Values estimated by a neural network for materials that may not exist (not first-principles results):

ML-r2SCAN with HSE06 band edges run on HgBeS2 (#33), Be-site Li (LiBe), Δμ at the growth limit of lowest defect ΔHf (remark: further charges may be stable) finished: formation energy with Fermi level in mid gap = 0.21 eV
ML-r2SCAN and HSE06 run on K2Zn2RhF9 (P-1) finished: static dielectric constant = 6.6
ML-hybrid DFT (HSE06) run on Y2AlTeSe3 (C2/m), Se on Y's site (remark: further charges may be stable) finished: transition level above valence band (+1/0) = 0.55 eV
ML-r2SCAN+rVV10 run on glassy Si32.3Al2.4O59.4N5.9 (remark: a learned potential made the glass) finished: Young's modulus = 84 GPa
ML-r2SCAN with HSE06 band edges run on kesterite Cu2BeSnSe4, Sn-site Sb (SbSn) (remark: further charges may be stable) finished: transition level above valence band (0/-1) = 1.05 eV
ML-r2SCAN+rVV10 run on La(111) on MoC(10−10) (tungsten carbide structure) (remark: this method failed a lab check) finished: work of separation = 3.75 J/m²
ML-DFT (r2SCAN) run on K2ZnMo2O6 (#20) (remark: without LO-TO splitting) finished: highest zone-center phonon = 796 cm-1
ML-DFT (r2SCAN) run on HfSc14Nb8Pd14Au7 (#166) finished: shear modulus = 45.9 GPa
ML-r2SCAN+rVV10 with HSE06 band edges run on barium(110)/fluorite-type strontium fluoride (111) stack finished: electron barrier = 1.20 eV
ML-r2SCAN with HSE06's shift run on glassy gallium-arsenic-selenium (32 at.% Ga, 32 at.% As and 36 at.% Se) (remark: a learned potential made the glass; this method failed a lab check) finished: predicted Tauc gap = 1.39 eV
ML-r2SCAN+rVV10 run on Li3VSe2S2 (#35), (010) surface plane finished: surface energy = 0.29 J/m2
ML-DFT (r2SCAN) run on AgCuF3 (#194) finished: hole mass = 7.4 m_e
ML-r2SCAN with HSE06 band edges run on film of YNi on silicon(001), with Li segregation (remark: this method failed a lab check) finished: electron barrier = 0.29 eV
ML-DFT (r2SCAN) run on Ti3OTa (R3c), neutral Ta vacancy, Ta-rich finished: formation energy = 2.62 eV
ML-r2SCAN+rVV10 with HSE06 band edges run on film of P4_2/mnm molybdenum dioxide (101) on P-3m1 barium magnesium niobate (11-20) (remark: this method failed a lab check) finished: electron barrier = 0.50 eV
ML-RPBE run on Ni3O2 (#155), (10-11) surface plane finished: surface energy = 0.79 J/m2